Estimates, from a fitted model

# ML-estimated melting temperature T_m [K]; ML-estimated Debye temperature [K]; ML-estimated bulk modulus [GPa]; ML-estimated thermal conductivity κ [W/m·K]
Na₂CuAg₂I₆ | 619, 111, 16, 0.251
Ni₇Mg₂ | 1432, 394, 140, 28.9
Ir2Os | 2807, 436, 380, 100
Tl₄W₅O₁₇ | 1054, 210, 51, 1.47
Rb₅NdTe₄I₁₆ | 752, 108, 12, 0.274
Pr26In9Ir8 | 1183, 177, 57, 1.47
RhIn₅ | 733, 194, 70, 20.6
Ba2OF2 | 1647, 262, 60, 2.04
Li₈TiO₆ | 1392, 777, 90, 4.03
YSBr | 1500, 209, 25, 2.85
KSi₃Br₁₃ | 353, 119, 9, 0.59
PdH₂O₂ | 829, 334, 60, 7.3
CaSb | 1491, 248, 42, 2.09
CuH₂ | 599, 412, 60, 5.9
InI₂.₉₉F₀.₀₁ | 574, 112, 13, 0.59
Hg₇.₅P₄Br₄.₈Cl₁.₂ | 626, 134, 30, 0.53
HoO | 2876, 361, 150, 25.2
Cs₃SmBr₆ | 1054, 114, 13, 0.479
BrHo | 1441, 182, 34, 1.86
Sm₂Zn | 1077, 200, 46, 7.4
Rb₇Te₂Br₁₅ | 788, 123, 12, 0.355
Tl₂Si(AsSe₃)₂ | 673, 145, 22, 0.459
Cs₂CoAuBr₇ | 678, 116, 15, 0.435
Pr4Zn5S3O8 | 1735, 356, 110, 2.68